Estimates, from a fitted model

Columns: ML-estimated band gap [electron-volts]; ML-estimated formation enthalpy [eV/atom]; ML-estimated average atomic volume [Å³]; ML-estimated static relative permittivity
Bi$_{4}$InSbO$_{9}$ is 2.82, -1.37, 15.9, 39
Na$_{3}$Fe$_{3}$GaP$_{3}$As$_{2}$ is 0.36, -0.50, 18.3, 19
K$_{0.08}$PS$_{3}$Tl$_{0.92}$ is 2.54, -0.44, 25, 14
Ge0.9Si0.1O2 is 5.14, -2.06, 12.8, 7.3
Y9Mg3Al3Cr4S27 is 1.75, -1.78, 20, 15
Cs2AgBi0.17Sb0.83Br6 (Fm-3m) is 2.13, -1.23, 36, 13
Na$_{7}$Al$_{3}$S$_{8}$ is 3.87, -1.42, 22, 8
Cu$_{0.9}$Hf$_{0.1}$N is 1.19, 0.19, 11.2, 13